A fitted model's guesses for materials that may not exist (not simulated directly).

crystal; symmetry; case; theory; remark; result
BiAlMg; I4/mmm; -; ML-r2SCAN; -; modulus of rigidity 14.8 GPa
Ru6MgGe6; P6/mmm; germanium–ruthenium anti-site defect pair, charge: 0; ML-r2SCAN; -; swap energy ΔE_swap for two nearby atoms 1.77 eV
CoAg on amorphous Al2O3; -; -; ML-r2SCAN; a learned potential made the glass; unrelaxed W_sep 0.52 J/m2
GaAsHI; P3m1; -; ML-r²SCAN+rVV10; -; ΔEf -0.28 eV atom⁻¹
MnO5W; C2/c; -; ML-r²SCAN+U and HSE06; -; high-frequency dielectric constant ε∞ 6.14
Rh2PrP2; I4/mmm; (001) face; ML-RPBE; -; H adsorption energy (RPBE) -0.18 eV
Ba3PtSb3; C2/m; -; ML-r²SCAN+rVV10; -; plasma frequency ωp 1.74 eV
AlGdSr3S6; R-3c; (01-12) face, from the bulk band edges; ML-HSE06; -; IP 4.75 eV
Ga4CdMgS8; P-4; temperature: 300; ML-r²SCAN+rVV10; -; isotopically pure average lattice thermal conductivity at room temperature (r2SCAN, BTE) 7.3 W/(m K)
HfZrGa4Se16; C2/m; -; ML-r²SCAN+rVV10; -; mh* 1.17 m_0
amorphous La57Y24Si10Sr9 oxide; -; -; an ML model of a learned potential; -; mass per unit volume 5.36 g cm⁻³
Cu alloyed with Hf (T = 700 K); -; -; ML-r2SCAN; -; Gibbs free energy of grain boundary segregation -0.84 eV